ML estimates.

Within ML-r2SCAN+rVV10 with HSE06 band edges, Ta2Se3(10-1) on a Ba2PCl(0001) substrate (remark: this method failed a lab check) is found to have a Φ_Bp of 0.37 eV.
Within ML-r2SCAN+rVV10 with HSE06 band edges, InTe(111) on a Ba2OTe(001) substrate, fit 2 (remark: this method failed a lab check) is found to have a Φ_Bp of 1.22 eV.